Properties predicted by machine learning for known or invented materials (not simulated directly).

Q: What does ML-r²SCAN+D3 give for glassy Si0.37Se0.16S0.47 (remark: a learned potential made the glass)?
A: The formation energy is -0.5 eV/atom.

Q: What does ML-r²SCAN give for glassy Ge0.31As0.17Se0.52 (remark: a learned potential made the glass)?
A: The static dielectric constant is 12.

Task: estimate the ML-RPBE result for the (010) facet of orthorhombic sodium hafnium carbide (NaHf4C5) [Immm, #71].
Answer: adsorption energy of OH calculated with the RPBE functional -0.9 eV

Q: What does ML-r²SCAN+rVV10 give for MgV2FeP4O16 [P21]?
A: The G is 50 GPa.

Q: What does ML-r²SCAN give for glassy Si0.83Sc0.17O1.915 (remark: a learned potential made the glass)?
A: The predicted bandgap energy with band tails included is 4.6 eV.

Q: What does ML-r²SCAN with HSE06 band edges give for Cr3Ga/c-BN(001) (remark: this method failed a lab check)?
A: The n-SBH is 3.2 eV.

Task: estimate the ML-r²SCAN+rVV10 with HSE06 band edges result for the hexagonal Cr2AlC(10-10)/AlZnSb(110) [F-43m] contact (remark: this method failed a lab check).
Answer: n-SBH 0.5 eV

Q: What does ML-r²SCAN give for a neutral carbon monovacancy in triclinic C9H12N6O5 [P-1, #2] (C-rich regime)?
A: The formation enthalpy is 0.5 eV.